Surrogate-model predictions for known or invented materials (not first-principles results):

1. InGaTe₂ (P6₃mc): ML-r2SCAN+rVV10 hole mass 0.284 m_e
2. Zr₁₁Si₄Ge₃ (P4₂/n): ML-r2SCAN+rVV10 plasma frequency 2.34 eV
3. MgZn2MnS4 (Pbcn): ML-r2SCAN+rVV10 electron effective mass 0.47 m_e
4. Mg₇Zr₂Ti₃Rh₉ (I4/mmm), (001) facet: ML-r2SCAN adsorption energy of S by r2SCAN -2.04 eV
5. Sr7CaAl12O24Se2 (R3m), (10-14) surface: ML-r2SCAN surface energy 1.31 J/m2
6. CaSc₂Se₄ (P2/m): ML-r2SCAN mean lattice thermal conductivity with one isotope of each element at 300 K by the Boltzmann equation in r2SCAN 5.3 W/(m K)
7. Fe₂TcIn (Cmcm), (001) facet: ML-r2SCAN work function 4.51 eV
8. Cs₃Sc₂F₉ (R3̄c), (112̄6) facet: ML-r2SCAN+rVV10 surface energy 0.36 J/m2
9. NaTm(SeO₄)₂ (P1̄), temperature: 300 K: ML-r2SCAN isotopically pure lattice thermal conductivity 1.40 W/(m K)
10. GaTiO4 (I41/amd): ML-r2SCAN+U estimated band gap 0.00 eV
11. AlSb/Hg₀.₀₆₂₅Zn₀.₈₁₂₅Mg₀.₁₂₅Te (substrate: InAs(001)): ML-HSE06 + SOC (remark: this method failed a lab check) electron barrier from the first layer into the second -0.03 eV
12. La₂Bi₂O₇ (P2₁): ML-r2SCAN formation energy -2.29 eV/atom
13. CaPd2F8 (C2/m), (20-1) surface: ML-r2SCAN ionization potential 8.39 eV
14. Sb2O5 (P212121), O vacancy: ML-DD-RSH-CAM (remark: further charges may be stable) transition level above valence band (0/-1) 4.22 eV
15. single-layer PdSe₂ on a Cu(111) electrode: ML-r2SCAN+rVV10 with HSE06 band edges (remark: this method failed a lab check) electron barrier 0.91 eV
16. TiIr on top of β-Ga₂O₃(001): ML-r2SCAN interface energy -1.64 J/m²
17. AgRbSnSe₃ (C2/m): ML-r2SCAN+rVV10 electron effective mass 0.32 m_e
18. Li4CrAsO6 (C2): ML-r2SCAN+U electron effective mass 1.31 m_e
19. AlGaAs₂/amorphous Mg₀.₇Al₀.₃O₀.₈₄N₀.₂₁ interface: ML-r2SCAN with hybrid band edges (remark: a learned potential made the glass; this method failed a lab check) electron barrier 0.65 eV
20. Si₄O₅ (I4/m), neutral vacant Si site (Vac_{Si}), Si-rich: ML-r2SCAN+U formation energy 1.55 eV
21. Ga(010) on B-ended W2B(001) (CuAl2 structure): ML-r2SCAN+rVV10 (remark: this method failed a lab check) work of separation 2.55 J/m²
22. Ge3C2S2 (P-4m2), (001) surface: ML-r2SCAN+rVV10 ionization potential 5.28 eV
23. VIr on β-Ga2O3(100): ML-r2SCAN with HSE06 band edges (remark: this method failed a lab check) electron barrier 0.41 eV
24. Y₃O₄F (C2/c), temperature: 300: ML-r2SCAN mean lattice thermal conductivity with one isotope of each element at 300 K by the Boltzmann equation in r2SCAN 4.9 W/(m K)